BaY5S6 in C2/m, no. 12 by ML-DFT-r2SCAN -> incompressibility 87 GPa
Ca5Ni2Ir3 in Cmcm, no. 63 by ML-DFT-r2SCAN -> E_f -0.32 eV per atom
GeSbTeSe glass (atomic ratio Ge:Sb:Te:Se = 17:38:25:20) by ML-r²SCAN+rVV10 (remark: a learned potential made the glass) -> elastic modulus (E) 24.9 GPa
ZrPt6Sn in P4/mmm, no. 123 by ML-DFT-r2SCAN -> elastic shear modulus 80 GPa
K3AcLa5At3S9 in I-4m2, no. 119 by ML-r²SCAN+rVV10 -> effective mass of electrons 0.82 m₀
Sc2EuAlO6 in P21/c, no. 14 by ML-DFT-HSE06 -> high-frequency dielectric constant 4.04
trigonal HfSe2(0001) on tetragonal BaSrTi2O6(100) [perovskite (110)] by ML-r²SCAN+rVV10 (remark: this method failed a lab check) -> W_sep 0.34 J/m2
Sc6Ge7Br in Cmcm, no. 63, (111) slab by ML-RPBE -> N adsorption energy (RPBE) -0.60 eV
GeSiSeS glass (atomic ratio Ge:Si:Se:S = 43:11:31:15) by ML-DFT-HSE06 (remark: a learned potential made the glass) -> predicted energy gap excluding band tails 1.86 eV
MgTaNb2 in Pm, no. 6, (101) slab by ML-DFT-r2SCAN -> vacuum work function 3.80 eV
SiFe2Cu6 in C2/m, no. 12 by ML-r²SCAN+rVV10 -> plasma frequency 4.50 eV
rubidium perchlorate in P6222, no. 180 by ML-DFT-HSE06 -> predicted band gap E_g 7.61 eV
terbium(III) hydroxide in P63/m, no. 176, (0001) slab, from the bulk band edges by ML-DFT-HSE06 (remark: 4f levels left out) -> ionization potential 5.97 eV
cubic NaBr(100) on top of cubic Li2S(110) by ML-r²SCAN+rVV10 with HSE06 band edges -> valence band offset of the film with respect to the substrate -1.33 eV
ScAlGeO5 in Pbam, no. 55 by ML-r²SCAN+rVV10 -> predicted band gap E_g 4.39 eV
Zn3Si2GeP6 in P42/m, no. 84, temperature: 300 by ML-DFT-r2SCAN -> isotope-pure κ_ph at room temperature, averaged over directions (BTE, r2SCAN) 17.3 W/(m·K)
amorphous Al96Fe4 oxide by ML-r²SCAN+rVV10 (remark: a learned potential made the glass) -> formation energy -3.18 eV per atom
Ca2Eu2MgC3P2 in Pnma, (010) surface by ML-RPBE -> *CO adsorption energy ΔE from RPBE -0.66 eV
V4Rh5Zn in P4/mmm by ML-DFT-r2SCAN -> incompressibility 222 GPa
Y2Si7C5N4F2 in Cmc21, no. 36, (021) slab by ML-DFT-r2SCAN -> ionization potential 4.93 eV
YBaSbO in P4/nmm, no. 129, (102) slab, from the bulk band edges by ML-DFT-HSE06 -> ionization potential 3.24 eV
Zr3GeN in Cmcm, no. 63, (130) slab by an ML model of the study of adsorption in HSE06 (starting from r²SCAN's structures) -> OH adsorption energy (HSE06) -2.46 eV
Rb2PuO3 in C2/c by ML-DFT-r2SCAN (remark: without LO-TO splitting) -> ω_max(Γ) 560 1/cm
La5NSe4 in I4/mmm by ML-r²SCAN+rVV10 -> plasma frequency 3.88 eV
amorphous SiO2/HfO2 with an oxide layer of 75% Ga and 25% Na by ML-DFT-r2SCAN (remark: a learned potential made the glass; this method failed a lab check; the HfO2 is largely crystalline) -> ΔVt -0.476 V
Mo2SeS3 in P21/m, no. 11, (100) slab by an ML model of the study of adsorption in HSE06 (starting from r²SCAN+rVV10's structures) -> HSE06 ΔE_ads(O) 2.48 eV
BaLa2Te4 in Pnma, no. 62 by ML-DFT-r2SCAN -> predicted band gap E_g 1.30 eV
GeTe glass (atomic ratio Ge:Te = 87:13) by ML-DFT-HSE06 (remark: a learned potential made the glass) -> predicted energy gap excluding band tails 1.41 eV
trigonal MgCl2(0001) on rhombohedral KErTe2(10-14) by ML-r²SCAN+rVV10 (remark: this method failed a lab check) -> W_sep 0.18 J/m2
BaGe6 on a diamond(110) substrate by ML-r²SCAN with HSE06 band edges (remark: this method failed a lab check) -> n-type Schottky barrier 4.20 eV
AlAsSi in P2/m, no. 10 by ML-DFT-HSE06 -> predicted band gap E_g 1.43 eV
TiIr3 on AlGaAs2(110) by ML-DFT-r2SCAN -> interface energy E_int 0.78 J/m2